monoclinic CaSnGeO5 (C2/c, No. 15), yttrium replacing calcium (Y_{Ca}); ML-hybrid DFT (HSE06) (remark: further charges may be stable); (0/−) defect level above the top of the valence band 4.49 eV
ZnSe/GaAs0.75Sb0.25 heterojunction, coherently strained to (001)-oriented GaAs; ML-HSE06+SOC (remark: this method failed a lab check); CBM of GaAs0.75Sb0.25 relative to ZnSe -0.07 eV
rhombohedral Sn3Ir2S3 (R-3, No. 148), nitrogen replacing sulfur (N_{S}), Δμ at the growth limit of lowest defect ΔHf; ML-r2SCAN+rVV10 with HSE06 band edges (remark: further charges may be stable); E_form (EF at midgap) 2.52 eV
fcc copper, Mg at infinite dilution; ML-DFT (r2SCAN); dissolution energy from the elemental solute 0.07 eV
tetragonal ordered Zr0.5Hf0.5In0.5Al0.5 (P4mm, No. 99); ML-DFT (r2SCAN); shear modulus of elasticity 57 GPa
NiPtP4 (P-1); ML-DFT (r2SCAN); shear modulus of elasticity 92 GPa
In0.25Ga0.75As0.6875Sb0.3125/InAs0.1875P0.8125 on InP(001); ML-HSE06+SOC (remark: this method failed a lab check); VBM of In0.25Ga0.75As0.6875Sb0.3125 relative to InAs0.1875P0.8125 0.64 eV
orthorhombic RbLiHfS3 (Cmcm, No. 63); ML-DFT (r2SCAN); predicted Eg 2.01 eV
P63/mmc WS2(0001) on Fm-3m KI(110); ML-r2SCAN+rVV10 with HSE06 band edges; VBM of WS2 relative to KI 0.65 eV
monoclinic Mg3Al2N4 (C2/c, No. 15), hydrogen interstitial (H_{i}); an ML model of the study of a defect (r2SCAN, against HSE06's band edges, with one trapped carrier's self-interaction removed) (remark: further charges may be stable); defect formation energy for a midgap Fermi level, minimized over the allowed atomic chemical potentials 1.10 eV
amorphous Sb61Sm26Al13 oxide; ML-r2SCAN+rVV10 (remark: a learned potential made the glass); energy of formation ΔEf -2.25 eV/atom
monoclinic Mg2Bi2O5 (P2_1/c, No. 14); ML-DFT (r2SCAN); ion-clamped dielectric constant 4.84
I4_1/amd Sn (110)/F-43m SiC (110); ML-r2SCAN+rVV10 (remark: this method failed a lab check); work of separation per unit area 1.98 J/m²
F-43m CuI (110) on top of I4_1/a SrAu2O4 (110); ML-r2SCAN+rVV10 with HSE06 band edges; VBM of CuI relative to SrAu2O4 1.26 eV
Ta5As4 on top of Si (111), with Ga segregated at the interface; ML-DFT (r2SCAN); interfacial energy 1.08 J/m²
Rh2HfGa (Fmmm), (010) surface; ML-RPBE; E_vac − EF 4.29 eV